Q: What does an ML model of a learned potential give for amorphous Sb oxynitride with 37% N?
A: The ρ is 5.06 g/cm³.

Task: estimate the ML model of a learned potential result for amorphous La81Si19 oxynitride with 21% N.
Answer: ρ 5.65 g/cm³

Task: estimate the ML model of a learned potential result for amorphous Mg64Ti36 oxynitride with 12% N.
Answer: ρ 3.61 g/cm³

Task: estimate the ML model of a learned potential result for amorphous SiYON (31.1 at.% Si, 3.8 at.% Y, 59.2 at.% O and 5.9 at.% N).
Answer: ρ 2.59 g/cm³

Task: estimate the ML model of a learned potential result for amorphous Se-S-Sb-Ge (25 at.% S, 11 at.% Sb and 5 at.% Ge, balance Se).
Answer: ρ 3.91 g/cm³

Task: estimate the ML model of a learned potential result for amorphous SiTaON (27.8 at.% Si, 5.7 at.% Ta, 59.9 at.% O and 6.7 at.% N).
Answer: ρ 3.17 g/cm³

Q: What does an ML model of a learned potential give for amorphous As79Mg21 oxide?
A: The ρ is 3.48 g/cm³.

Q: What does an ML model of a learned potential give for amorphous LaSiON (30.5 at.% La, 11.3 at.% Si, 37.8 at.% O and 20.4 at.% N)?
A: The ρ is 5.53 g/cm³.

Task: estimate the ML model of a learned potential result for amorphous TiGeLaON (15.1 at.% Ti, 11.8 at.% Ge, 10 at.% La, 51.8 at.% O and 11.4 at.% N).
Answer: ρ 4.91 g/cm³

Q: What does an ML model of a learned potential give for amorphous As-Te-Se-Sr (28 at.% Te, 23 at.% Se and 11 at.% Sr, balance As)?
A: The ρ is 4.84 g/cm³.

Q: What does an ML model of a learned potential give for amorphous MgSiON (30.9 at.% Mg, 15.9 at.% Si, 34 at.% O and 19.1 at.% N)?
A: The ρ is 2.86 g/cm³.

Task: estimate the ML model of a learned potential result for amorphous Ga-Al-O (cation ratio Ga:Al = 71:29).
Answer: ρ 3.94 g/cm³